Estimates for ideal, clean interfaces

We ran ML-predicted r2SCAN+rVV10 on NiGe(101) (Pnma)/Ni3Sn4(100) (C2/m) and found that its work of separation is 2.9 J/m².

We ran ML-predicted r2SCAN+rVV10 on CrB4(001) (Pnnm)/PbBr2(001) (Pnma) (remark: this method failed a lab check: work of separation) and found that its work of separation is 0.79 J/m².

We ran ML-predicted r2SCAN+rVV10 on Ag(111) (Fm-3m)/NiAs(10-10) (P63/mmc) and found that its work of separation is 1.58 J/m².

We ran ML-predicted r2SCAN+rVV10 on Co2MnSn(100) (Fm-3m)/FePt(101) (P4/mmm) and found that its work of separation is 4.03 J/m².

We ran ML-predicted r2SCAN+rVV10 on I4/mcm CoSn2(110) on Pm-3m LiTl(110) and found that its work of separation is 1.28 J/m².

When TiAl3(001) (I4/mmm)/Na2S5(011) (Pnma) is calculated with ML-predicted r2SCAN+rVV10 (remark: this method failed a lab check: work of separation), the work of separation is 2.43 J/m².

When KMgF3(100) (Pm-3m)/Ba2PdF6(100) (Cmce) is calculated with ML-predicted r2SCAN+rVV10, the work of separation is 1.04 J/m².

When CuGaS2(110) (I-42d)/LiTa3O8(110) (C2/c) is calculated with ML-predicted r2SCAN+rVV10, the work of separation is 0.51 J/m².

We ran ML-predicted r2SCAN+rVV10 on Ru(10-11) (P63/mmc)/CuMnAs(100) (P4/nmm) and found that its work of separation is 3.9 J/m².

When I4mm BaSrTi2O6(110) [perovskite (100)] on Pnnm In4Se3(010) is calculated with ML-predicted r2SCAN+rVV10, the work of separation is 0.39 J/m².

We ran ML-predicted r2SCAN+rVV10 on P63/mmc Dy(10-11) on Fm-3m BaF2(111) (remark: this method failed a lab check: work of separation) and found that its work of separation is 0.85 J/m².

We ran ML-predicted r2SCAN+rVV10 on Na(110) (Im-3m)/Ga3PO7(11-20) (R3m) (remark: this method failed a lab check: work of separation) and found that its work of separation is 2.57 J/m².